Values estimated by a neural network for known or invented materials (not first-principles results):

* hexagonal antiperovskite Ba3BiN: ML-HSE06 electronic permittivity 9.0
* Sc2Te2Se in Fddd: ML-r²SCAN and r²SCAN+rVV10 electronic permittivity 10.8
* nickel iron fluoride NiFe2F8 in P-1: ML-r²SCAN+U and HSE06 electronic permittivity 2.54
* sodium calcium iodide NaCaI3 in Fddd: ML-r2SCAN electronic permittivity 3.32
* Ca5PbCl12 in P-6m2: ML-HSE06 electronic permittivity 3.01
* Cs4NpAg4Te3S3 in P21/m: ML-r2SCAN electronic permittivity by r2SCAN 6.14
* ErCu3S3 in R-3: ML-r²SCAN and r²SCAN+rVV10 electronic permittivity 8.6
* chromium molybdenum sulfide CrMoS6 in P21/c: ML-r2SCAN electronic permittivity 9.8
* wurtz-stannite Cu2MgSiS4: ML-r²SCAN and HSE06 electronic permittivity 5.46
* FeAl2O4 in Cmcm: ML-HSE06 electronic permittivity 3.57
* copper indium titanium sulfide Cu3InTiS4 in P21/m: ML-HSE06 electronic permittivity 6.99
* rubidium scandium sulfide RbScS2 in R-3m: ML-HSE06 electronic permittivity 4.83
* Ba2SnOF6 in Cc: ML-r2SCAN electronic permittivity 2.51
* Al4In2Ge9N18 in P4/mmm: ML-HSE06 electronic permittivity 5.01
* MgCdSe2 in P-4m2: ML-r2SCAN electronic permittivity by r2SCAN 5.17
* Li3Ca2PN4 in P-3m1: ML-r2SCAN electronic permittivity by r2SCAN 4.71
* Rb2Mn(AsO4)2 in C2/c: ML-HSE06 electronic permittivity 2.93
* Cd2Si2SbP3 in C2: ML-r2SCAN electronic permittivity 10.8
* barium terbium indium oxide BaTbInO4 in Pca21: ML-HSE06 electronic permittivity 3.88
* silver iron fluoride Ag2FeF5 in Immm: ML-HSE06 electronic permittivity 2.85
* neodymium silver telluride NdAg3Te3 in R-3: ML-r2SCAN electronic permittivity by r2SCAN 10.1
* WO(PO4) in P4/n: ML-HSE06 electronic permittivity 3.81
* tantalum iridium germanide TaIrGe in F-43m: ML-r2SCAN electronic permittivity 16.3
* CsInSb3As in Pnma: ML-r²SCAN and r²SCAN+rVV10 electronic permittivity 10.9